Within ML-r²SCAN+rVV10, amorphous Bi28Ge31Se41 (remark: a learned potential made the glass) is found to have a Young's modulus of elasticity of 28.4 GPa. The (103) surface of Mn7TlO2 (P4/mmm) was studied in ML-r2SCAN, where its E_ads(N) from r2SCAN equals -1.32 eV. NiTiSi2O7 (P1) was studied in ML-r²SCAN+U (remark: without LO-TO splitting), where its maximum zone-center phonon frequency (no LO-TO splitting) equals 1076 cm-1. Within ML-r²SCAN with hybrid band edges, the a-P0.8B0.2O2.3/3C-SiC insulator-semiconductor interface (remark: a learned potential made the glass; this method failed a lab check) is found to have an electron barrier from the semiconductor into the insulator of 3.98 eV.